Calculated results with some random noise added

gallium nitride (GaN), carbon-boron pair (C_N–B_Ga) | approximate HSE06 hybrid DFT (remark: B_Ga–C_N(+3) has rearranged away from the named sites) | trap level Et − Ev (3+/0): 0.29 eV
diamond cubic Si in Fd-3m, S on Si's site next to interstitial Ni | approximate HSE06 hybrid DFT | trap depth Ec − Et (2+/1+): 0.9 eV